Neither calculated nor measured, every value below is a machine-learned model's estimate of what the named method would find. Some random noise has been added.

Surrogate r2SCAN+rVV10 | a layer of Sn(100) on a substrate of Al2O3(100) (β-gallia structure) with F at a dose of 9.2e14 cm^-2 sandwiched between them (remark: this method failed a lab check: a work of adhesion's change between two substrates) | relaxed work of separation | about 0.8 J/m²
Surrogate HSE06 | the Ru_i defect immediately neighbouring Li at a site normally held by Zr in monoclinic ZrO2 (remark: all defects neutral) | defect-defect binding energy | about 6.1 eV
Note that the surrogate HSE06 pair dissociation energy (energy needed to split the neutral pair into isolated neutral defects) for a single vanadium interstitial and a substitutional vanadium atom in adjacent positions in the germanium lattice is 2.3 eV.
With the surrogate HSE06 functional, the neutral-pair binding energy (positive when the pair is more stable than its separate neutral parts) for the N adatom and an adsorbed Al atom on neighbouring sites in monolayer MoTe2 works out to 1.1 eV.
The surrogate r2SCAN+rVV10 functional places the interfacial work of separation (both surfaces relaxed, impurity retained by the one that binds it more strongly) for K(110) bonded to Sc-ended ScB2(0001) (aluminium diboride structure) with 1/2 ML of N in between (remark: this method has passed no lab check, and failed one on pairs that react) at 1.0 J/m2.
For a single Fe interstitial immediately neighbouring the Bi-on-O substitution in rutile GeO2, the surrogate HSE06 binding energy (separated minus paired, all defects neutral) is about 0.4 eV.
Using surrogate HSE06, we find that the pair binding energy for Br occupying one S site and a single Ba atom replacing Zn side by side in zinc-blende ZnS (remark: all defects neutral) is 0.9 eV.
The table lists the surrogate HSE06 binding energy (cost of moving the two defects far apart, all species neutral) for the Nb interstitial next to interstitial N in InGaAs2 (P-4m2) as 3.1 eV.
The table lists the surrogate r2SCAN dopant segregation energy for an interface between Bi and Ge(111) containing substitutional Sb on the Ge site (remark: an idealized interface) as about -0.7 eV.
[surrogate HSE06] The neutral-pair binding energy (positive when the pair is more stable than its separate neutral parts) for vanadium substituting for Te next to one Ti atom in place of a host Te atom in monolayer MoTe2 is about 1.1 eV.
For zinc-blende ZnS with one F atom in place of a host S atom sitting right next to the O interstitial, the pair binding energy (energy of the isolated neutral defects minus that of the neutral pair) expected from surrogate HSE06 is 3.87 eV.
For the relaxed separation work for a film of Ni(111) on fluorite-type BaF2(111) with 3.0 atoms/nm² of Si at the interface (remark: not checked against measurements), the surrogate r2SCAN value is 0.54 J/m2.
